# Approximate values from a learned model for possibly hypothetical materials (not calculations)

[ML-r2SCAN] Ca3Ga21Hf2Pd25Si14 (P-62m): absorption of a small sphere in water (400 to 700 nm) = 14.6 μm²/μm³
[ML-r2SCAN] Ca-Mg compound Ca2Mg17 (R-3m): absorption of a small sphere in water (400 to 700 nm) = 9.01 μm²/μm³
[ML-r2SCAN] TiSc2Ir (P4mm): absorption of a small sphere in water (400 to 700 nm) = 16.5 μm²/μm³
[ML-r2SCAN] barium copper phosphide (Ba2Cu6P3) (P-62m): absorption of a small sphere in water (400 to 700 nm) = 14.7 μm²/μm³
[ML-r2SCAN] Sr-Zn-Cr compound Sr3Zn2Cr7 (R-3m): absorption of a small sphere in water (400 to 700 nm) = 18.1 μm²/μm³
[ML-r2SCAN] Y-Rh-In-Al compound YRhInAl4 (P4/mmm): absorption of a small sphere in water (400 to 700 nm) = 14.0 μm²/μm³
[ML-r2SCAN] Sr-Cd-Al compound SrCdAl3 (Pbcn): absorption of a small sphere in water (400 to 700 nm) = 10.4 μm²/μm³
[ML-r2SCAN] Ti-Mo-Mg compound Ti4Mo3Mg (Pmmm): absorption of a small sphere in water (400 to 700 nm) = 12.0 μm²/μm³
[ML-r2SCAN] Cu2Ga2In2Mg6Zn (Immm): absorption of a small sphere in water (400 to 700 nm) = 8.94 μm²/μm³
[ML-r2SCAN] Sr-Pt-Sn compound SrPtSn3 (Cmmm): absorption of a small sphere in water (400 to 700 nm) = 15.8 μm²/μm³
[ML-r2SCAN] Rh-Mo-Zn compound Rh3MoZn2 (Cmmm): absorption of a small sphere in water (400 to 700 nm) = 8.68 μm²/μm³
[ML-r2SCAN] Ti-Nb-Zn compound Ti3NbZn2 (Cmmm): absorption of a small sphere in water (400 to 700 nm) = 13.1 μm²/μm³
[ML-r2SCAN] Au-Ir-Pd compound AuIrPd (C2): absorption of a small sphere in water (400 to 700 nm) = 11.9 μm²/μm³
[ML-r2SCAN] Rh-Pd-Zn compound Rh4PdZn5 (P4/mmm): absorption of a small sphere in water (400 to 700 nm) = 20.1 μm²/μm³
[ML-r2SCAN] Sr2RuLaP (P4/mmm): absorption of a small sphere in water (400 to 700 nm) = 19.2 μm²/μm³
[ML-r2SCAN] Sc2RhSn4 (I4/mmm): absorption of a small sphere in water (400 to 700 nm) = 14.0 μm²/μm³
[ML-r2SCAN] Zr-Ti-Al compound ZrTi2Al3 (Cmmm): absorption of a small sphere in water (400 to 700 nm) = 15.1 μm²/μm³
[ML-r2SCAN] Ba2Cu4CaSb3 (P-4m2): absorption of a small sphere in water (400 to 700 nm) = 14.6 μm²/μm³
[ML-r2SCAN] Mg-Cu compound MgCu (Cmcm): absorption of a small sphere in water (400 to 700 nm) = 15.4 μm²/μm³
[ML-r2SCAN] Mg-Zr-Ir compound Mg2ZrIr (F-43m): absorption of a small sphere in water (400 to 700 nm) = 9.8 μm²/μm³
[ML-r²SCAN+rVV10] nickel indium telluride (Ni2InTe3) (P-3m1): absorption of a small sphere in water (400 to 700 nm) = 17.5 μm²/μm³
[ML-r2SCAN] neodymium nitride (Nd3N5) (Cmcm): absorption of a small sphere in water (400 to 700 nm) = 24.9 μm²/μm³
[ML-r2SCAN] Y2VW5Ge2 (P3m1): absorption of a small sphere in water (400 to 700 nm) = 10.4 μm²/μm³
[ML-r2SCAN] Fe2GeGa (P4/mmm): absorption of a small sphere in water (400 to 700 nm) = 14.3 μm²/μm³